Crystal  Symmetry  System  Functional  Result
Al$_4$In$_6$P$_{12}$SiZn  P$\bar{1}$  -  ML-r²SCAN+rVV10  r2SCAN-BTE orientationally averaged lattice thermal conductivity at room temperature in the isotopically pure limit 18.3 W/m·K
Sr5ZnB2O10  Pna21  -  ML-r2SCAN meta-GGA  r2SCAN-BTE orientationally averaged lattice thermal conductivity at room temperature in the isotopically pure limit 1.25 W/m·K
Be$_9$Cs$_6$S$_8$Te$_4$  P2$_1$  -  ML-r2SCAN meta-GGA  r2SCAN-BTE orientationally averaged lattice thermal conductivity at room temperature in the isotopically pure limit 0.90 W/m·K
PbRb$_2$S$_{13}$V$_2$W$_4$  P$\bar{6}$2m  temperature: 300  ML-r²SCAN+rVV10  r2SCAN-BTE orientationally averaged lattice thermal conductivity at room temperature in the isotopically pure limit 4.6 W/m·K
Bi$_2$PSbSr$_5$Zn  C2/m  -  ML-r²SCAN+rVV10  r2SCAN-BTE orientationally averaged lattice thermal conductivity at room temperature in the isotopically pure limit 1.13 W/m·K
Ba$_2$F$_2$GeS$_3$  Pnma  T/K = 300  ML-r²SCAN+rVV10  monoisotopic lattice thermal conductivity 2.58 W/m·K
Li$_2$NiP$_2$S$_6$  P312  T/K = 300  ML-r2SCAN meta-GGA  monoisotopic lattice thermal conductivity 2.63 W/m·K
cadmium beryllium sulfide Cd$_3$BeS$_4$  Pmn2$_1$  T/K = 300  ML-r2SCAN meta-GGA  monoisotopic lattice thermal conductivity 5.9 W/m·K
CaCu$_2$GeSe$_4$  I$\bar{4}$  temperature: 300  ML-r2SCAN meta-GGA  r2SCAN-BTE orientationally averaged lattice thermal conductivity at room temperature in the isotopically pure limit 0.98 W/m·K
KAl(SeO4)2  P-3  -  ML-r2SCAN meta-GGA  r2SCAN-BTE orientationally averaged lattice thermal conductivity at room temperature in the isotopically pure limit 1.87 W/m·K
Br$_{14}$GeMn$_4$Rb$_4$  P1  T/K = 300  ML-r²SCAN+U+rVV10  monoisotopic lattice thermal conductivity 0.316 W/m·K
ZnScInSe4  P21/m  temperature: 300  ML-r²SCAN+rVV10  r2SCAN-BTE orientationally averaged lattice thermal conductivity at room temperature in the isotopically pure limit 1.97 W/m·K
manganese platinum sulfide MnPt$_3$S$_8$  P$\bar{1}$  T/K = 300  ML-r²SCAN+rVV10  monoisotopic lattice thermal conductivity 27.7 W/m·K
BaGe$_2$O$_6$V  C2/c  T/K = 300  ML-r²SCAN+U  monoisotopic lattice thermal conductivity 4.5 W/m·K
CrLu$_2$Mn$_2$O$_{11}$Ti$_2$  P$\bar{1}$  -  ML-r2SCAN meta-GGA  r2SCAN-BTE orientationally averaged lattice thermal conductivity at room temperature in the isotopically pure limit 5.2 W/m·K
Ca$_4$Co$_3$NiO$_{24}$Si$_8$  P1  T/K = 300  ML-r²SCAN+U  monoisotopic lattice thermal conductivity 4.7 W/m·K